Surrogate-model predictions

With ML-r2SCAN+rVV10, we obtain for a film of InBi(102) on Zr3AlN(021) a W_sep of 2.18 J/m². With ML-r2SCAN+rVV10, we obtain for a film of Ta3B2(110) on YbHg(110) a W_sep of 2.8 J/m².